{"formula": "Cu(001)/CaWO4(112) (scheelite type)", "xc": "ML-r2SCAN+rVV10 with HSE06 band edges", "barrier height ΦBn [eV]": 1.21}
{"formula": "Rh(001)/LaInO3(001) (orthorhombic perovskite type)", "xc": "ML-r2SCAN+rVV10 with HSE06 band edges", "barrier height ΦBn [eV]": 1.77}